Approximate values from a learned model:

| formula | symmetry | functional | mh (∥ ab) [m_0] |
|---|---|---|---|
| Sr2Ge3O8 | #147 | ML-r2SCAN meta-GGA | 8.0 |
| Ge2MgSiS4 | #121 | ML-r2SCAN meta-GGA | 0.52 |
| Ba5F8Cl2 | #85 | ML-r2SCAN+rVV10 | 8.7 |
| KBi(CO3)2 | #148 | ML-r2SCAN meta-GGA | 4.1 |
| MgCa6O(AsO4)4 | #166 | ML-r2SCAN meta-GGA | 8.4 |
| KBiSe2 | R-3m | ML-r2SCAN+rVV10 | 1.06 |
| Ca5Sb3Br | P63/mcm | ML-r2SCAN+rVV10 | 0.36 |
| Rb2CeAs2O6 | #164 | ML-r2SCAN meta-GGA | 3.00 |
| Bi4SnTe7 | #164 | ML-r2SCAN+rVV10 | 0.192 |
| SrTiIrO6 | #149 | ML-r2SCAN meta-GGA | 5.8 |
| Ga2TlSe4 | #126 | ML-r2SCAN+rVV10 | 0.88 |
| scheelite-type NaGdW2O8 | #82 | ML-r2SCAN meta-GGA | 2.55 |
| Cs2B12Cl12 | #148 | ML-r2SCAN+rVV10 | 15.8 |
| K3VH8 | #121 | ML-r2SCAN meta-GGA | 20.7 |
| ordered Al2Sn0.125Si0.875Se | #82 | ML-r2SCAN meta-GGA | 0.98 |
| Rb3O(BiO2) | #108 | ML-r2SCAN meta-GGA | 9.4 |
| Mg2GaPN4 | I-4 | ML-r2SCAN meta-GGA | 1.60 |
| AlTiSbO6 | #102 | ML-r2SCAN+U | 1.63 |
| SbGa2Te4 | #126 | ML-r2SCAN+rVV10 | 0.45 |
| Na2Zn8PdO4F14 | #139 | ML-r2SCAN meta-GGA | 2.27 |
| Ba2Ag2NiO2S2 | #139 | ML-r2SCAN meta-GGA | 0.69 |
| LiSrLuF6 | #163 | ML-r2SCAN meta-GGA | 22.5 |
| CsAs4O6Br | P6/mmm | ML-r2SCAN+rVV10 | 1.00 |
| ordered K0.5Na0.5PbCl3 | #146 | ML-r2SCAN+rVV10 | 0.96 |